Machine-learning estimates, not calculations

We ran estimated r2SCAN+rVV10 on Pnma Ni3B(010) on Pmmn Cu3Al(001) and found that its work of separation per unit area is 4.8 J m⁻².